Surrogate-model predictions

* bixbyite In2O3, W_In substitutional defect and a vacancy on the O sublattice side by side: estimated HSE06 binding energy of the +5 complex -1.79 eV
* rock-salt MgO, C on Mg's site next to Ga on Mg's site: ML-predicted HSE06 (remark: shallow levels aren't counted) -2/-3 charge-state transition energy above the VBM 5.88 eV
* wurtzite GaN [P63mc], Cd on Ga's site next to interstitial O: surrogate HSE06 binding energy evaluated at the conduction band's bottom -0.78 eV
* hexagonal BN, substitutional magnesium on the boron sublattice next to substitutional rhenium on the boron sublattice: ML-estimated HSE06 stabilization energy of the pair in Mg_B(-1) + Re_B(0) → Mg_B–Re_B(-1) 0.92 eV
* orthorhombic Si2N2O, Ca_Si-Ca_Si pair: ML-predicted HSE06 (remark: shallow levels aren't counted) ε(-3/-4) referenced to the valence band edge 3.64 eV
* alpha-Al2O3 [R-3c], substitutional Mg on the Al site adjacent to substitutional P on the Al site: surrogate HSE06 (remark: shallow levels aren't counted) energy of the +1/-1 transition above the valence band top 5.3 eV
* zinc-blende InP, Si atom occupying an In site beside Cl at a P site: ML-estimated HSE06 binding energy evaluated at the conduction band's bottom 0.33 eV
* HfZrO4 [Pc], nearest-neighbor pair of yttrium replacing a zirconium atom and tungsten at a zirconium site, an ordered alloy: surrogate HSE06 pair binding energy (W_Zr(0) + Y_Zr(-1) → W_Zr–Y_Zr(-1)) 0.03 eV
* LaAlO3, +1 state of H in interstitial configuration, rhombohedral: ML-predicted HSE06 activation energy for migration 0.52 eV
* C [Fd-3m], Li at an interstitial site in the first coordination shell of Br at a site normally held by C: ML-estimated HSE06 binding energy of the complex formed via Br_C(-1) + Li_i(+1) → Br_C–Li_i(0) 3.35 eV
* ZrSiO4 [I41/amd], Be at a site normally held by Si directly beside Ti substituting for Zr: ML-HSE06 (remark: shallow levels aren't counted) E(-1/-2) − E_VBM 1.59 eV
* ZB GaAs, Si_Ga-Zr_Ga pair: ML-HSE06 neutral complex dissociation energy -0.22 eV